Learned estimates of DFT results for real and hypothetical materials (not first-principles results):

crystal	space group	theory	bulk elastic modulus [GPa]
tetragonal Nb3Ga6P2Pt6	P-4m2	ML-r²SCAN	171